Approximate values: calculated results with some random noise added.

What does approximate DFT-r2SCAN give for the energy on the substitutional site in the fourth atomic layer of Ge relative to the main interface site of Si_Ge at the GaAs/Ge(110) heterointerface (1.46 × 10¹⁴ atoms per square centimeter)? about 0.0 eV.
The approximate DFT-HSE06 number for the E(Si site, 1st atomic layer of Si) − E(main interface site) of S_Ge or S_Si at the Si0.5Ge0.5/Si(001) interface (1.69 × 10¹⁴ atoms per square centimeter) (remark: the alloy is an ordered stand-in) is about 0.03 eV.
The energy on the substitutional site in the fifth atomic layer of Si relative to the main interface site that approximate DFT-r2SCAN assigns to the Ge/Si(110) heterostructure with an interfacial Ge or Si atom replaced by Zn (1.59 × 10¹⁴ atoms per square centimeter) is about 0.88 eV.
If you need the dopant energy on the Ge sublattice deep inside Si0.25Ge0.75, relative to the primary interface site for the Ge/Si0.25Ge0.75(001) heterojunction with an interfacial Ge or Si atom replaced by Bi (1.59 × 10¹⁴ atoms per square centimeter) (remark: the alloy is an ordered stand-in), approximate DFT-HSE06 gives 0.0 eV.
Turning to cadmium substituted for aluminum or gallium at the interface between Al0.25Ga0.75N and the GaN(0001) substrate (2.85 × 10¹⁴ atoms per square centimeter), the approximate DFT-HSE06 dopant energy on the Ga sublattice deep inside Al0.25Ga0.75N, relative to the primary interface site amounts to about 0.04 eV.
The approximate DFT-r2SCAN data give the site energy w.r.t. the main interface site (substituting for Ga, 4th GaAs atomic layer) for boron substituted for aluminum or gallium at the interface between AlAs and the GaAs(001) substrate (1.56 × 10¹⁴ atoms per square centimeter) as 0.0 eV.
[approximate DFT-HSE06] The relative energy of an interstitial in the bulk of GaP (main interface site as zero) for interstitial Cl at the GaP/Si(001) interface (1.69 × 10¹⁴ atoms per square centimeter) is 0.6 eV.
Within the approximate DFT-HSE06 approximation, the interstitial site energy at the interface, referenced to the main interface site for H as an interstitial at the interface of Al0.25Ga0.75N on GaN(0001) (2.85×10¹⁴ per cm²) takes the value 0.01 eV.
This section concerns Tl in place of Ge or Si at the interface of Ge on Si0.25Ge0.75(001) (1.59×10¹⁴ per cm²) (remark: the alloy is an ordered stand-in), whose energy relative to the main interface site (Ge site, third atomic layer of Si0.25Ge0.75) in approximate DFT-r2SCAN is 0.16 eV.
We consider Cu as an interstitial at the interface of GaP on Si(001) (1.69×10¹⁴ per cm²), for which the approximate DFT-HSE06 relative energy of an interstitial in the bulk of GaP (main interface site as zero) is about 0.66 eV.
